## P-3m1 PtSe2(0001) on Pnma LaYO3(110)
ML-r²SCAN+rVV10 with HSE06 band edges results
remark: this method failed a lab check
hole barrier: 1.4 eV

## Pu2C3-type Y₂C₃ (110)/monoclinic SrAl₄O₇ (110) Schottky contact
ML-r²SCAN+rVV10 with HSE06 band edges results
remark: this method failed a lab check
hole barrier: 4.6 eV

## Fm-3m CoSi2(110) on Pc Ag2ZnSiS4(010)
ML-r²SCAN+rVV10 with HSE06 band edges results
remark: this method failed a lab check
hole barrier: 1.7 eV

## tetragonal MnGa (110)/tetragonal GeO₂ (100) Schottky contact
ML-r²SCAN+rVV10 with HSE06 band edges results
remark: this method failed a lab check
hole barrier: 3.7 eV

## TaN (11-20) [P-62m]/tetragonal ZrO₂ (001) Schottky contact
ML-r²SCAN+rVV10 with HSE06 band edges results
remark: this method failed a lab check
hole barrier: 3.8 eV

## α-Ta (110)/orthorhombic MgB₇ (001) Schottky contact
ML-r²SCAN+rVV10 with HSE06 band edges results
remark: this method failed a lab check
hole barrier: 1.5 eV

## tetragonal YSi₂ (001)/cubic AlP (110) Schottky contact
ML-r²SCAN+rVV10 with HSE06 band edges results
remark: this method failed a lab check
hole barrier: 1.6 eV

## Fm-3m PtSn2(111) on R3m GeTe(11-20)
ML-r²SCAN+rVV10 with HSE06 band edges results
remark: this method failed a lab check
hole barrier: 0.0 eV

## rutile IrO₂ (110)/monoclinic YTaO₄ (001) Schottky contact
ML-r²SCAN+rVV10 with HSE06 band edges results
remark: this method failed a lab check
hole barrier: 2.7 eV

## fluorite-type NiSi₂ (110)/cubic KMgF₃ (100) Schottky contact
ML-r²SCAN+rVV10 with HSE06 band edges results
remark: this method failed a lab check
hole barrier: 4.7 eV

## TaN (10-10) [P-6m2]/cubic SrTiO₃ (110) Schottky contact
ML-r²SCAN+rVV10 with HSE06 band edges results
remark: this method failed a lab check
hole barrier: 3.0 eV

## monoclinic CuAl (10-1)/rhombohedral RbLuS₂ (0001) Schottky contact, coincidence cell 2
ML-r²SCAN+rVV10 with HSE06 band edges results
remark: this method failed a lab check
hole barrier: 0.2 eV